Properties predicted by machine learning for real and hypothetical materials (not simulated directly).

At the ML-r2SCAN+U and HSE06 level, Ce3Sm2CdSnO12 (P1) shows an electronic contribution to the dielectric constant of 4.76.
At the ML-r2SCAN level, the CsSrSiO4H(001) surface (P2_1, no. 4) shows a surface energy γ of 0.36 J m⁻².
At the ML-r2SCAN+rVV10 level, Sc4SbAs2P (P2/m, no. 10) shows a Drude plasma energy ħΩ_p of 2.56 eV.
According to ML-r2SCAN, the (110) surface of CrRuSi2 (P4/mmm) has a work function of 4.72 eV.
According to ML-r2SCAN+rVV10, amorphous Y0.27Sr0.25Hf0.25La0.23O1.5 (remark: a learned potential made the glass) has a formation energy per atom of -3.63 eV atom⁻¹.
At the ML-r2SCAN+rVV10 with HSE06 band edges level, La(111) on LaAlO3(10−14) (rhombohedral perovskite structure) shows a φBn of 0.87 eV.
According to ML-HSE06, In3K2Cs2SbO12 (P-1, no. 2) has a predicted band-gap energy of 3.68 eV.
At the ML-r2SCAN+rVV10 with HSE06 band edges level, CaO(001) with a Cu(111) overlayer shows a φBn of 2.85 eV.
At the ML-r2SCAN with HSE06's shift level, amorphous Bi0.59Pb0.3Ti0.11O1.41 (remark: a learned potential made the glass; this method failed a lab check) shows a predicted Tauc gap energy ET of 3.01 eV.
According to ML-r2SCAN, strontium zinc phosphide (Sr2Zn2P3) (C2/m, no. 12) has an incompressibility of 61 GPa.
According to ML-r2SCAN+rVV10, C12H17TeGe (P1, no. 1) has a me* of 3.5 m_0.
At the ML-r2SCAN level, the (001) surface plane of indium iron oxide (InFeO3) (Pnma, no. 62) shows an ionisation energy of 5.89 eV.
According to ML-r2SCAN+rVV10 with HSE06 band edges, F on S's site in Ba2Mg3Sn3S12 (Pm) (remark: further charges may be stable) has a transition level ε(+/0) measured from the VBM of 1.42 eV.
According to ML-r2SCAN+U, Gd7Mo7O30 (R-3) has a me* of 7.2 m_0.
According to ML-HSE06, silicon at a substitutional site in B (boron) (Fd-3m, no. 227) (remark: further charges may be stable) has a transition level ε(+/0) measured from the VBM of 2.06 eV.
According to ML-r2SCAN, the (201) surface plane of Ni8Pd2Cu intermetallic (P-1, no. 2) has a surface energy γ of 1.86 J m⁻².
According to ML-r2SCAN, Sn3Mg in contact with amorphous Al2O3 (remark: a learned potential made the glass; this method failed a lab check) has a metal gate effective work function of 3.74 eV.
At the ML-r2SCAN+rVV10 level, a Na(100)/hexagonal MoTe2(0001) stack (remark: this method failed a lab check) shows a W_sep of 0.54 J m⁻².
At the ML-r2SCAN+rVV10 with HSE06 band edges level, a fluorine atom occupying a tellurium lattice site in ZnAg2SiTe4 (I-4, no. 82) (in the growth that favours it most) (remark: further charges may be stable) shows a formation energy (EF = Eg/2) of 2.00 eV.
At the ML-r2SCAN level, yttrium nickel lithium germanide (Y2NiLi4Ge2) (I4/mmm, no. 139) shows a shear elastic modulus of 40.5 GPa.
At the ML-r2SCAN level, titanium carbide (Ti22C29) (C2/m, no. 12) shows an incompressibility of 249 GPa.
At the ML-r2SCAN level, Ni3Sn2S2 (R-3m) shows a formation enthalpy of -0.37 eV atom⁻¹.
According to ML-r2SCAN+rVV10, Cu2(NO3)4·5H2O (C2/c, no. 15) has a formation enthalpy of -0.74 eV atom⁻¹.
At the ML-HSE06 level, a missing yttrium atom in YTlP2S6 (P2_1, no. 4) (remark: further charges may be stable) shows a transition level ε(0/-) measured from the VBM of 0.72 eV.
According to ML-r2SCAN+rVV10, copper tantalum oxide (Cu4TaO5) (I-4, no. 82) has a formation enthalpy of -1.31 eV atom⁻¹.
According to ML-r2SCAN+rVV10, LiNiPO4 (Pnma) has a formation enthalpy of -2.23 eV atom⁻¹.
According to ML-r2SCAN, the a-SiO2/a-HfO2 heterostructure with a ternary oxide interlayer of 50 cation% Sm and 50 cation% Sc (remark: a learned potential made the glass; this method failed a lab check; the HfO2 is largely crystalline) has a Vth shift of -0.330 V.
According to ML-r2SCAN, CaLa32Cu3B (Pm-3m) (remark: without LO-TO splitting) has a highest optical phonon frequency at Γ of 165 1/cm.
According to ML-r2SCAN, the (112) surface plane of Rh3Bi14 intermetallic (Fddd, no. 70) has a work function of 4.07 eV.
According to ML-RPBE, the (111) surface plane of In7Au intermetallic (Fm-3m, no. 225) has an Ead of H using RPBE of 0.49 eV.
At the ML-r2SCAN level, Al2TeO4 (I4/m, no. 87) shows a r2SCAN high-frequency relative permittivity of 4.24.
According to ML-r2SCAN with HSE06 band edges, the ZnTe(110)/ScRh interface (remark: this method failed a lab check) has a φBn of 0.84 eV.